Values estimated by a neural network for materials that may not exist

Compound	Method	Remark	Density [g/cm³]
glassy W33Ni33P21Mn13	ML-DFT (r2SCAN)	a learned potential made the glass	12.00
SiO2-Y2O3-P2O5 glass (14 mol% Y2O3 and 13.4 mol% P2O5, balance SiO2)	ML-r2SCAN+rVV10	a learned potential made the glass	2.94
Y2O3-doped ZrO2 glass (4.2 mol% Y2O3)	ML-r2SCAN+rVV10	a learned potential made the glass	5.50
In2O3-ZnO-Ga2O3-WO3 glass (23.9 mol% In2O3, 21.1 mol% WO3 and 16.9 mol% Ga2O3, balance ZnO)	ML-r2SCAN+rVV10	a learned potential made the glass	6.29